ML estimates (not calculations):

Compound, Symmetry, Case, Functional, Result
rhombohedral Au4Mn3, R-3, "Au vacancy (V_Au) diffusion, path: the easiest", ML-r²SCAN on a learned potential's paths, activation energy for migration 0.67 eV
orthorhombic TaKLi2Te2S2, Cmm2, -, ML-DFT-HSE06, low-frequency dielectric constant 6.18